Machine-learning estimates, not calculations

Compound; Functional; Remark; Interface separation energy [J/m²]
cubic TbHg(111) with a trigonal Ti6O(0001) overlayer; ML-r2SCAN+rVV10; -; 3.14
Pm-3m ThRh3(100) on P21/c BaO2H2(001); ML-r2SCAN+rVV10; this method failed a lab check: work of separation; 1.06
B2 TbMg(100) with a cubic trivanadium silicide (100) overlayer; ML-r2SCAN+rVV10; -; 2.97
NaCl-type terbium monotelluride (100) with a cubic V3Sn(100) overlayer; ML-r2SCAN+rVV10; -; 1.64
tetragonal RbAgO(110) with a loellingite iron diarsenide (010) overlayer; ML-r2SCAN+rVV10; -; 0.37
cubic silicon(110) with a fluorite-type nickel disilicide (111) overlayer; ML-r2SCAN+rVV10; this method failed a lab check: work of separation; 2.07
orthorhombic Gd3NbO7(100) with a cubic gallium antimonide (110) overlayer; ML-r2SCAN+rVV10; -; 0.95
hexagonal AuSn(10-10) with a tetragonal tin(101) overlayer; ML-r2SCAN+rVV10; -; 1.08
cubic copper tantalum selenide (110) with a hexagonal palladium monotelluride (10-10) overlayer; ML-r2SCAN+rVV10; this method failed a lab check: work of separation; 0.65
tetragonal SrCu2O2(100) with a β-Ta2N(10-10) overlayer; ML-r2SCAN+rVV10; this method failed a lab check: work of separation; 2.92
Pm-3m RuAl(100) on P63/mmc Ti3Al(10-10); ML-r2SCAN+rVV10; -; 6.41
cubic zirconium nitride (100) with a tetragonal Ta3B2(100) overlayer; ML-r2SCAN+rVV10; -; 3.89
P6222 NbSi2(0001) on Fm-3m Ar(111); ML-r2SCAN+rVV10; this method failed a lab check: work of separation; 0.21
Fm-3m Ir(111) on P63/mmc BaNiO3(11-20); ML-r2SCAN+rVV10; this method failed a lab check: work of separation; 1.86
ZrSi2-type hafnium digermanide (021) with a hexagonal titanium(0001) overlayer; ML-r2SCAN+rVV10; -; 3.74
tetragonal HgCdTe2(100) [zincblende (110)] with a rhombohedral barium titanate (11-20) overlayer; ML-r2SCAN+rVV10; -; 0.43